Machine-learning estimates, not calculations

At the surrogate r2SCAN+rVV10 level, a LaRu2 (100)/SrMg (100) junction shows a work of separation of 2.36 J/m².
According to surrogate r2SCAN+rVV10, a DyH2 (111)/AuZn (110) junction has a work of separation of 2.08 J/m².
According to surrogate r2SCAN+rVV10, a Ca4As2O (101)/SrMg2Sb2 (0001) junction has a work of separation of 1.11 J/m².
According to surrogate r2SCAN+rVV10, an YAg (110)/Rb2ZnCl4 (010) junction (remark: this method failed a lab check: work of separation) has a work of separation of 0.51 J/m².
According to surrogate r2SCAN+rVV10, a Lu (10-11)/KLaTe2 (10-11) junction (remark: this method failed a lab check: work of separation) has a work of separation of 0.9 J/m².
At the surrogate r2SCAN+rVV10 level, Pt3Sn(111) on Ti-ended Ti2GaC(0001) (211 MAX structure) (remark: this method has passed no lab check, and failed one on pairs that react) shows a work of separation of 4.96 J/m².
According to surrogate r2SCAN+rVV10, a KAuO2 (011)/Ge (111) junction has a work of separation of 1.44 J/m².
According to surrogate r2SCAN+rVV10, AgMg(110) on SiC(10−10) (4H structure) (remark: this method failed its lab check) has a work of separation of 2.29 J/m².
At the surrogate r2SCAN+rVV10 level, a CuGaSe2 (101)/BaI2 (001) junction shows a work of separation of 0.31 J/m².
According to surrogate r2SCAN+rVV10, an YCo5 (0001)/Na (111) junction has a work of separation of 1.66 J/m².
According to surrogate r2SCAN+rVV10, Pm-3m YZn(110) on R-3m KTbS2(10-14) (remark: this method failed a lab check: work of separation) has a work of separation of 1.32 J/m².
At the surrogate r2SCAN+rVV10 level, a hexagonal C (0001)/Ta3S2 (010) junction shows a work of separation of 0.34 J/m².
At the surrogate r2SCAN+rVV10 level, a LuRh2 (100)/YP (100) junction shows a work of separation of 2.27 J/m².
According to surrogate r2SCAN+rVV10, a BaMg2Sb2 (0001)/trigonal GeO2 (10-11) junction has a work of separation of 1.9 J/m².
At the surrogate r2SCAN+rVV10 level, Sc (0001) on TiO2 (110) (rutile structure) (remark: this method failed a lab check: a work of adhesion's change between two substrates) shows a work of separation of 3.57 J/m².
At the surrogate r2SCAN+rVV10 level, a Ti2InN (0001)/Cu2O (111) junction (remark: this method failed a lab check: work of separation) shows a work of separation of 4.82 J/m².
According to surrogate r2SCAN+rVV10, a W2C (010)/NdCd (111) junction has a work of separation of 3.71 J/m².
At the surrogate r2SCAN+rVV10 level, Im-3m V(100) on Pm-3m CoGa(111) shows a work of separation of 5.05 J/m².
According to surrogate r2SCAN+rVV10, a ThRh3 (100)/NaBr (110) junction (remark: this method failed a lab check: work of separation) has a work of separation of 0.84 J/m².
According to surrogate r2SCAN+rVV10, a Rh (110)/AuSn (10-10) junction has a work of separation of 3.28 J/m².
At the surrogate r2SCAN+rVV10 level, a CaSO4 (001)/Rb2PtS2 (011) junction shows a work of separation of 0.37 J/m².
According to surrogate r2SCAN+rVV10, a PdTe (10-10)/Cr3C2 (101) junction has a work of separation of 2.17 J/m².
At the surrogate r2SCAN+rVV10 level, a NiAl (110)/PtSn (10-10) junction shows a work of separation of 2.14 J/m².
According to surrogate r2SCAN+rVV10, V (110) on NiSi (111) (MnP type) (remark: this method has passed no lab check, and failed one on pairs that react) has a work of separation of 4.56 J/m².